At the ML-r2SCAN+U level, the Li–Ga exchange defect in LiMnGaF₆ (lithium manganese gallium fluoride) (P-31c) (charge: 0) shows an E_f (close antisite pair) of 1.31 eV.

At the ML-r2SCAN with hybrid band edges level, the a-Sc₀.₈Ta₀.₂O₁.₇/GaN interface (remark: a learned potential made the glass; this method failed a lab check) shows a CBO (Sc₀.₈Ta₀.₂O₁.₇ − GaN) of 1.67 eV.

According to ML-hybrid DFT (HSE06), B_{Si} in silicon diselenide (SiSe₂) (P2₁/c) (remark: further charges may be stable) has a (0/−) acceptor level above the valence band of 0.85 eV.

According to ML-RPBE, the (114) facet of Mo-Pt-Cu compound Mo₂Pt₉Cu (P4/mmm) has a hydrogen adsorption energy calculated with the RPBE functional of -0.42 eV.

According to ML-DFT (r2SCAN), La3Sc2Ge3Bi3P (Cmcm) has a plasma energy of 2.81 eV.

At the ML-r2SCAN+U level, CaTi₄Ni₂O₁₁ (calcium titanium nickel oxide) (C2/m) shows a shear modulus μ of 70 GPa.

At the ML model of the study of a defect (r2SCAN, against HSE06's band edges) level, Sr_{Cu} in CuGeB₆ (Cmce) (remark: further charges may be stable) shows an energy of formation of the defect with the Fermi energy at the gap centre, in the growth limit that favours it of 4.71 eV.

According to ML-DFT (r2SCAN), the La-Cu-Au compound LaCu₅Au₇ (Imm2) has a formation energy per atom of -0.25 eV per atom.

At the ML-DFT (r2SCAN) level, Ba₉Cu₃Ru₂O₁₀ (barium copper ruthenium oxide) (Amm2) shows a plasma energy of 1.09 eV.

At the ML-r2SCAN+rVV10 level, HoNiSb (110) on a PbBr₂ (001) substrate (remark: this method failed a lab check) shows a work of separation W_sep of 0.99 J/m^2.

At the ML-DFT (r2SCAN) level, amorphous Cr42Pb29B29 oxide (remark: a learned potential made the glass) shows a static dielectric constant of 13.3.

According to ML-RPBE, the (10-10) facet of Pd-Au-Sn compound PdAuSn₂ (P-3m1) has an E_ads of OH (RPBE) of 0.13 eV.

At the ML-r2SCAN+rVV10 with HSE06 band edges level, Pnma Sr3SiO(100) on F-43m GaSb(110) shows a VBO (Sr₃SiO − GaSb) of 0.05 eV.

At the ML-HSE06 + spin-orbit coupling level, the In₀.₆₂₅Ga₀.₃₇₅As/InAs heterojunction grown on InAs(001) (remark: this method failed a lab check) shows a VBO (In₀.₆₂₅Ga₀.₃₇₅As − InAs) of 0.12 eV.

According to ML-r2SCAN+rVV10 with HSE06 band edges, Cl_{O} in Sn(OH)Br (C2/m) (in the growth that favours it most) (remark: further charges may be stable) has a midgap formation energy of 2.10 eV.

At the ML-DFT (r2SCAN) level, MnTa3S6 (P6322) shows a bulk modulus B_0 of 82 GPa.